Estimates for ideal, clean interfaces

When a ScRh₃(111) [Pm-3m]/VN(100) [Fm-3m] junction is calculated with ML-estimated r²SCAN+rVV10, the work of separation is 2.66 J/m². When a Zr₃Al₃C₅(0001) [P6₃/mmc]/ZrSiO₄(100) [I4₁/amd] junction is calculated with ML-estimated r²SCAN+rVV10 (remark: this method failed a lab check: work of separation), the work of separation is 1.83 J/m². We ran ML-estimated r²SCAN+rVV10 on an Ir₃Si₄(100) [Pnma]/Hf(10-10) [P6₃/mmc] junction and found that its work of separation is 4.41 J/m². When a TiSb₂(110) [I4/mcm]/Lu(0001) [P6₃/mmc] junction is calculated with ML-estimated r²SCAN+rVV10, the work of separation is 2.73 J/m². When an AlSb(111)B [F-43m]/BaMg₂Bi₂(0001) [P-3m1] junction is calculated with ML-estimated r²SCAN+rVV10, the work of separation is 1.02 J/m². We ran ML-estimated r²SCAN+rVV10 on a RbBr(100) [Fm-3m]/Sc₄C₃(100) [I-43d] junction and found that its work of separation is 0.72 J/m². We ran ML-estimated r²SCAN+rVV10 on a ZnSe(100) [F-43m]/WSe₂(0001) [P6₃/mmc] junction and found that its work of separation is 0.33 J/m². We ran ML-estimated r²SCAN+rVV10 on a Si(111) [Fd-3m]/AlP(111)B [F-43m] junction and found that its work of separation is 2.05 J/m². We ran ML-estimated r²SCAN+rVV10 on a VFeSb(110) [F-43m]/Ca₂SnO₄(111) [Pbam] junction and found that its work of separation is 1.66 J/m². When a Ti₃InN(111) [Pm-3m]/PaN(100) [Fm-3m] junction is calculated with ML-estimated r²SCAN+rVV10, the work of separation is 2.56 J/m². We ran ML-estimated r²SCAN+rVV10 on CuPd(110) on NiSi(011) (MnP structure) (remark: this method has passed no lab check, and failed one on pairs that react) and found that its work of separation is 3.56 J/m². When a Cu₂S(101) [P4₃2₁2]/BeTe(110) [F-43m] junction is calculated with ML-estimated r²SCAN+rVV10, the work of separation is 0.48 J/m².